Estimated by a model fitted to DFT

According to estimated hybrid DFT (HSE06), the Li_C–S_C pair in 3C-carborundum has a pair binding energy (isolated defects minus complex) for neutral defects of 2.41 eV.
At the ML-predicted DFT (r2SCAN) level, H_i diffusion in β-gallium sesquioxide (singly negative) shows a migration barrier of 0.95 eV.
At the estimated hybrid DFT (HSE06) level, the P_Si–Li_i pair in α-quartz silicon(IV) oxide [P3_221] (remark: shallow levels aren't counted) shows a (0/2−) defect level above the top of the valence band of 7.59 eV.
At the surrogate hybrid DFT (HSE06) level, the Co_i–O_i pair in monoclinic hafnium(IV) oxide [P2_1/c] (remark: shallow levels aren't counted) shows a (0/1−) defect level above the top of the valence band of 3.4 eV.
According to ML-estimated hybrid DFT (HSE06), the C_O–F_i pair in alpha-aluminum(III) oxide has a pair binding energy (isolated defects minus complex) for (C_O-F_i)^•• formed from C_O^••• + F_i′ of 3.34 eV.
According to ML-hybrid DFT (HSE06), Mg on Hf's site next to S on O's site in HfZrO4 [Pc] (an ordered alloy) has a pair binding energy (isolated defects minus complex) for (Mg_Hf-S_O)^•• formed from Mg_Hf′′ + S_O^•••• of 3.09 eV.
According to ML-predicted hybrid DFT (HSE06), the Si_Zr–Co_i pair in monoclinic zirconium(IV) oxide (remark: shallow levels aren't counted) has a (1−/2−) defect level above the top of the valence band of 4.96 eV.
According to surrogate hybrid DFT (HSE06), Cu on Ga's site next to interstitial Ga in wurtzite GaN [P63mc] has a pair binding energy (isolated defects minus complex) for neutral defects of 6.64 eV.